Machine-learning estimates for possibly hypothetical materials (not first-principles results)

Calculations on the Pt(100)/TaN(10-11) (P-6m2) interface with ML-r²SCAN+rVV10 (remark: this method failed a lab check) yield a work of interfacial separation of 5.97 J m⁻².

Calculations on Sr2CaWO6 (space group C2/m) with ML-r²SCAN yield a static dielectric constant of 22.7.